Machine-learning estimates, not calculations

* sapphire (Al2O3), Ga on the Al sublattice paired with N at a site normally held by O at nearest-neighbour distance: ML-estimated HSE06 fixed-charge binding energy (q = +4) 0.16 eV
* zinc-blende CdTe, mobile interstitial Br [+1]: ML-estimated r2SCAN migration barrier 0.58 eV